Machine-learning estimates for possibly hypothetical materials:

Crystal; Space group; Case; Theory; Remark; Result
amorphous tin silicon zinc indium oxide (Si/(Sn+Si+Zn+In) = 0.29, Zn/(Sn+Si+Zn+In) = 0.07, In/(Sn+Si+Zn+In) = 0.05); -; -; ML-r²SCAN+rVV10; a learned potential made the glass; Young's modulus 99 GPa
junction between Na₀.₅Ag₀.₅TaO₃ and KTa₀.₂₅Sb₀.₇₅O₃, pseudomorphic on La₀.₅Y₀.₅Al₀.₂₅Lu₀.₇₅O₃(001); -; -; an ML model of a dielectric-dependent hybrid + spin-orbit coupling; this method failed a lab check; conduction-band edge of KTa₀.₂₅Sb₀.₇₅O₃ above that of Na₀.₅Ag₀.₅TaO₃ -1.45 eV
rhombohedral Ac₄Y₂Pd₆S₂₁; No. 160; for T = 300 K; ML-DFT (r2SCAN); -; isotopically pure lattice thermal conductivity 1.83 W/(m·K)
Sc3IrO6; R-3; interstitial Ag; an ML model of the study of a defect (r²SCAN, against HSE06's band edges); further charges may be stable; mid-gap defect formation energy in the most favourable chemical-potential limit 4.12 eV